Compound & Functional & Remark & Threshold shift [V] \\
\hline
amorphous SiO2/HfO2 with an oxide layer of 75% Al and 25% Gd & ML-r2SCAN & a learned potential made the glass; this method failed a lab check; the HfO2 is largely crystalline & -0.046 \\
a-SiO₂/a-HfO₂ interface with Ga–Tm oxide interlayer (cation ratio 75:25) & ML-r2SCAN & a learned potential made the glass; this method failed a lab check; the HfO2 is largely crystalline & 0.023 \\
amorphous SiO2/HfO2 with an oxide layer of 75% Be and 25% Po & ML-r2SCAN & a learned potential made the glass; this method failed a lab check; the HfO2 is largely crystalline & -0.409 \\
amorphous SiO2/HfO2 with an oxide layer of 75% Y and 25% Ra & ML-r2SCAN & a learned potential made the glass; this method failed a lab check; the HfO2 is largely crystalline & -0.636 \\